| formula | theory | remark | VBO (Ge relative to ZnS0.375Te0.625) [eV] |
|---|---|---|---|
| Ge/ZnSTe (Te fraction 0.625) heterojunction, coherently strained to (001)-oriented GaAs | ML-HSE06 + SOC | this method failed a lab check | 0.75 |